cubic CaB2S4 [Pa-3] was studied in ML-r2SCAN meta-GGA (remark: without LO-TO splitting), where its top optical phonon equals 871 cm⁻¹.
monoclinic AuCu2AgIn4Sr4Te6Se6 [Pm] (temperature: 300) was studied in ML-r2SCAN+rVV10, where its mean lattice thermal conductivity with one isotope of each element at 300 K by the Boltzmann equation in r2SCAN equals 0.4 W/(m K).
Within ML-r2SCAN+rVV10, non-crystalline Ba0.38Sn0.33Ta0.29O1.765 (remark: a learned potential made the glass) is found to have a density of 6.4 g/cm³.
A dilute Sr impurity in bcc wolfram was studied in ML-r2SCAN meta-GGA, where its heat of solution from its element equals 6.3 eV.